Si1−xSnx (x = 0.0625)–Si0.21875Ge0.6875Sn0.09375 heterointerface on a (001) Si0.375Ge0.625 substrate | ML-HSE06 + SOC | predicted E_g(second layer): 0.63 eV